Neural-network predictions for possibly hypothetical materials

compound	space group	method	surface formation energy [J/m2]
(1 0 0) CdGa₆GeAs₈ surface	#44	ML-DFT-PBEsol	0.64